amorphous C64H18Ge18 at 2.443 g/cm³ by ML-r2SCAN+rVV10 (remark: a learned potential made the glass) -> energy of formation ΔE_f 0.41 eV atom⁻¹
32.6In₂O₃-31.1GeO₂-15.6Ga₂O₃-20.7SnO₂ glass (mol%) by ML-r2SCAN+rVV10 (remark: a learned potential made the glass) -> energy of formation ΔE_f -1.81 eV atom⁻¹
amorphous Si62Se38 by ML-r2SCAN+rVV10 (remark: a learned potential made the glass) -> energy of formation ΔE_f -0.12 eV atom⁻¹
Al₀.₅₅B₀.₄₅O₁.₀₃₆N₀.₃₀₉ glass by ML-r2SCAN+rVV10 (remark: a learned potential made the glass) -> energy of formation ΔE_f -2.45 eV atom⁻¹
B₄₀N₅₈C₂ glass (density 3.114 g/cm³) by ML-r2SCAN+rVV10 (remark: a learned potential made the glass) -> energy of formation ΔE_f -0.92 eV atom⁻¹
amorphous Ge49Cu38Ni13 by ML-DFT-r2SCAN (remark: a learned potential made the glass) -> energy of formation ΔE_f 0.17 eV atom⁻¹
87.6GeO₂-10.1Nb₂O₅-2.2Bi₂O₃ glass (mol%) by ML-r2SCAN+rVV10 (remark: a learned potential made the glass) -> energy of formation ΔE_f -1.93 eV atom⁻¹
Nb₃₅Se₄₇Te₁₈ glass by ML-r2SCAN+rVV10 (remark: a learned potential made the glass) -> energy of formation ΔE_f -0.59 eV atom⁻¹
31Ga₂O₃-28Al₂O₃-25Nb₂O₅-16Ta₂O₅ glass (mol%) by ML-r2SCAN+rVV10 (remark: a learned potential made the glass) -> energy of formation ΔE_f -2.73 eV atom⁻¹
amorphous Si76Zr16B8 oxynitride with 33% N by ML-r2SCAN+rVV10 (remark: a learned potential made the glass) -> energy of formation ΔE_f -2.32 eV atom⁻¹
amorphous Cr62Ga29Sn9 oxide by ML-r2SCAN+rVV10 (remark: a learned potential made the glass) -> energy of formation ΔE_f -2.10 eV atom⁻¹
amorphous Te85Ta15 oxide by ML-r2SCAN+rVV10 (remark: a learned potential made the glass) -> energy of formation ΔE_f -1.41 eV atom⁻¹
non-crystalline Fe₄₄Zr₃₁P₂₅ by ML-DFT-r2SCAN (remark: a learned potential made the glass) -> energy of formation ΔE_f -0.51 eV atom⁻¹
P₁₁Te₈₁Se₈ glass by ML-r2SCAN+rVV10 (remark: a learned potential made the glass) -> energy of formation ΔE_f 0.13 eV atom⁻¹
amorphous Co40Y38Al22 oxynitride with 5% N by ML-r2SCAN+rVV10 (remark: a learned potential made the glass) -> energy of formation ΔE_f -2.92 eV atom⁻¹
amorphous Sb33Ge23Te44 by ML-r2SCAN+rVV10 (remark: a learned potential made the glass) -> energy of formation ΔE_f 0.07 eV atom⁻¹